Machine-learning estimates, not calculations

formula; space group; system; method; pair binding energy for neutral pair from neutral constituents (positive = bound) [eV]
orthorhombic HfO2 (hafnium oxide); Pca2_1, orthorhombic; defect pair of the nickel interstitial and yttrium at the hafnium position (Ni_{i}–Y_{Hf}); ML-predicted hybrid DFT (HSE06); 3.06